# Values estimated by a neural network for materials that may not exist (not first-principles results)

## amorphous In<sub>0.53</sub>Ba<sub>0.47</sub>O<sub>1.265</sub>
ML-r2SCAN+rVV10 results
remark: a learned potential made the glass
Young's modulus (Y): 56 GPa

## amorphous As17Ga16S67
ML-r2SCAN+rVV10 results
remark: a learned potential made the glass
Young's modulus (Y): 19.9 GPa

## amorphous Fe66B19Ga7Co8
ML-DFT-r2SCAN results
remark: a learned potential made the glass; the modulus is about 15% above a fully relaxed glass's
Young's modulus (Y): 164 GPa

## amorphous S55H30Al15 at 2.213 g/cm³
ML-r2SCAN+rVV10 results
remark: a learned potential made the glass
Young's modulus (Y): 40.4 GPa